Surrogate-model predictions

estimated HSE06 predicts that one Y atom in place of a host Hf atom and one Li atom in an interstitial position side by side in m-HfO2 has a reaction energy gain for Y_Hf(-1) + Li_i(0) → Y_Hf–Li_i(-1) of 0.17 eV.
ML-estimated HSE06 predicts that the 1NN complex of Fe on the Al sublattice with a single Mn interstitial in α-Al2O3 (remark: shallow levels aren't counted) has a E_C − ε(+4/+3) of 7.66 eV.
surrogate r2SCAN predicts that interstitially diffusing Au in charge state +2 in Hf0.5Zr0.5O2 in hafnia's polar orthorhombic form, with Hf and Zr in alternate (001) planes has a diffusion barrier of 1.67 eV.
ML-estimated HSE06 gives one Cl atom in an interstitial position with Ag occupying one Si site as its nearest neighbour in Si-I (remark: shallow levels aren't counted) a transition level above valence band (0/-1) of 0.9 eV.
ML-predicted r2SCAN gives Ge_i in the 0 charge state in litharge-type SnO a long-range migration barrier of 0.74 eV.
surrogate HSE06 predicts that an extra Co atom between lattice sites immediately neighbouring one H atom in an interstitial position in 4H-SiC (remark: shallow levels aren't counted) has a transition level for +2/+1 relative to the VBM of 1.11 eV.
ML-HSE06 gives a complex of antimony at a tin site and interstitial chlorine in rutile SnO2 (P42/mnm) (remark: shallow levels aren't counted) a charge transition level (+1/0) below the conduction band minimum of 0 eV.
surrogate r2SCAN gives P_Ge bound to a nearest-neighbour Ge vacancy [+1] in germanium a migration barrier of 1.46 eV.
surrogate HSE06 predicts that the first-neighbour pair formed by the F-on-O substitution and a single As atom replacing O in hexagonal La2O3 has a binding energy (positive if they attract) (Fermi level at mid-gap) of 0.37 eV.
ML-predicted HSE06 gives a Co atom at an interstitial site beside Sn at a C site in diamond a stabilization energy of the pair in Sn_C(0) + Co_i(-1) → Sn_C–Co_i(-1) of 1.23 eV.
ML-HSE06 gives N on O's site next to Sn on Ga's site in beta-Ga2O3 (remark: shallow levels aren't counted) an energy of the +1/0 transition above the valence band top of 1.69 eV.
ML-estimated HSE06 predicts that Nb on Si's site next to Y on Si's site in low quartz (SiO2) has a binding energy of the complex formed via Nb_Si(+1) + Y_Si(+1) → Nb_Si–Y_Si(+2) of 0.25 eV.
surrogate HSE06 gives a vacant S site next to interstitial N in bulk 2H-MoS2 (remark: shallow levels aren't counted) a E(+1/0) − E_VBM of 0.27 eV.
ML-HSE06 gives Sb on the Be sublattice as a nearest neighbour of C occupying one O site in wurtzite BeO (P63mc) (remark: shallow levels aren't counted) an energy of the +1/0 transition below the conduction band bottom of 5.02 eV.
estimated HSE06 predicts that a complex of a Be_La substitution and manganese at a lanthanum site in rhombohedral LaAlO3 (R-3c) has a reaction energy gain for Be_La(-1) + Mn_La(+1) → Be_La–Mn_La(0) of 0.6 eV.
ML-HSE06 gives the C_As-Mg_Ga complex in cubic GaAs a binding energy evaluated at mid-gap of -0.15 eV.
estimated HSE06 gives a complex of C replacing a N atom and Mg in place of one B atom in cubic BN a binding energy in the neutral charge state of 1.14 eV.
ML-estimated HSE06 gives Ag on Mg's site next to Al on Mg's site in rock-salt MgO a binding energy at E_F = the valence band's top of -0.25 eV.
estimated HSE06 predicts that La on Zr's site next to W on Zr's site in monoclinic ZrO2 (P21/c) has a binding energy, neutral complex from neutral partners of 3.19 eV.
surrogate HSE06 predicts that Sn at a site normally held by Zn in the first coordination shell of the N_O substitutional defect in wurtzite ZnO has a binding energy when E_F lies at the conduction band's bottom of 1.59 eV.
ML-predicted HSE06 predicts that a complex of a F atom occupying an O site and Ga substituting for O in cuprite Cu2O (remark: shallow levels aren't counted) has a transition level above valence band (0/-2) of 1.45 eV.
ML-predicted HSE06 predicts that a nearest-neighbor pair of silicon in place of one indium atom and magnesium on the indium site in InGaZnO4 (P2/m) (an ordered alloy) has a binding energy for Mg_In(0) + Si_In(+1) → Mg_In–Si_In(+1) of 0.32 eV.
ML-predicted HSE06 gives the Sc_Zr-V_Si complex in zircon, ZrSiO4 a fixed-charge binding energy (q = -1) of 0.17 eV.
estimated r2SCAN gives Ru migration by the interstitial mechanism in GaP (F-43m) (zinc-blende, charge +1) a hopping barrier for long-range diffusion of 0.87 eV.